Machine-learning estimates, not calculations

C on O's site next to S on O's site in wurtzite ZnO (space group P63mc) was studied in estimated HSE06 (remark: shallow levels aren't counted), where its transition level below conduction band (+4/+2) equals 2.18 eV. Within estimated HSE06, a Na-for-Ga substitution complexed with a Mn-for-Ga substitution in GaN (gallium(III) nitride) (remark: shallow levels aren't counted) is found to have a transition level below conduction band (+1/0) of 2.82 eV. Within estimated HSE06, Al on C's site next to Cd on C's site in 4H-SiC (space group P63mc) (remark: shallow levels aren't counted) is found to have a transition level below conduction band (+2/+1) of 2.49 eV. Cl on O's site next to In on Ge's site in alpha-quartz GeO2 (space group P3121) was studied in ML-HSE06 (remark: shallow levels aren't counted), where its transition level below conduction band (+1/0) equals 4.83 eV. Within ML-predicted HSE06, Mo on Al's site next to interstitial Ni in α-Al2O3 (space group R-3c) (remark: shallow levels aren't counted) is found to have a transition level below conduction band (+4/+3) of 6.35 eV. Na at an interstitial site complexed with Cr at an interstitial site in Si (silicon) was studied in estimated HSE06 (remark: shallow levels aren't counted), where its transition level below conduction band (+2/+1) equals 0.48 eV. Cu at an interstitial site complexed with a Re-for-Mo substitution in molybdenite (molybdenum disulphide) (space group P6_3/mmc, hexagonal) was studied in ML-estimated HSE06 (remark: shallow levels aren't counted), where its transition level below conduction band (+1/0) equals 0.63 eV. Within ML-HSE06, H at an interstitial site complexed with a Ca-for-Si substitution in sinoite (disilicon dinitride oxide) (remark: shallow levels aren't counted) is found to have a transition level below conduction band (+1/0) of 5.69 eV.